Task: estimate the ML-r2SCAN result for a neutral strontium vacancy defect (v<sub>Sr</sub>) in Nb<sub>2</sub>Sr<sub>2</sub>O<sub>7</sub> [#4] (Sr-rich regime).
Answer: variation of the total magnetic moment 0.00 Bohr magnetons

Task: estimate the ML-r2SCAN result for Sr<sub>4</sub>O<sub>3</sub> [#166].
Answer: ε<sub>2</sub> at 0.75 eV excluding the intraband (Drude) term 7.4